Estimates, from a fitted model

# ML-estimated highest phonon frequency [meV]; ML-estimated Debye temperature [K]; ML-estimated volume per atom [Å³]; ML-estimated polycrystalline shear modulus [GPa]
NbFeNi2O6 is 94 530 10.4 78
Cs2 N2 Pt1 is 130 143 27 11.7
Ba3 C2 N6 Sr2 is 220 247 19.2 20.3
Mn1 O12 P4 Rb2 is 150 369 14.7 25.8
Al0.2Si0.8 is 60 532 18.9 50
K0.97Rb0.03AgC2 is 250 216 25 12.9
P4/nmm MnGeF4 is 67 300 14.3 20.1
Ag3 Ir2 Na1 O6 is 83 245 13.1 30.1
Se1 Si1 is 60 244 24 17.3
Ba2 I1 K1 O6 is 90 323 16.1 36.2
Cr3Si2S6 is 74 340 18.4 31.9
Ag3 Ir2 K1 O6 is 83 228 14.2 28.1
B2 Ca1 O8 Ti2 is 150 592 10.7 60
P63/mmc F2 is 140 156 15.1 3.49
Cu3 Fe1 Nb2 O9 is 100 393 11.7 46.5
Sc2Ga4O9 is 96 618 10.7 91
Hf2C is 70 321 16.2 77
Hf1 Sc5 Si6 is 51 505 17.6 78
SrRu0.3Mn0.7O3 is 86 449 11.8 70
Ge9 Rb3 S29 Ta3 Zr1 is 60 222 25 14.1
C2 K2 Rh1 is 230 248 24 15.9
I10 Pd1 Sb6 is 23 126 38 8.4
Ga0.63Fe1.37O3 is 89 582 10.4 77
KZnO2 is 87 344 15.3 25.1
NaNb0.8P0.2O3 is 130 465 12.7 41.1
Ba11 C2 N10 (P42/mnm) is 190 192 23 15.9
Cs2 Pd1 Si2 is 82 157 34 10.5
Er1 H3 is 190 424 9.2 56
Fe1 O4 Sc2 is 83 555 11.9 62
Ni2 Si2 Yb1 is 50 348 14.8 59
Cs1 Mn1 N1 O1 is 140 221 20 17.6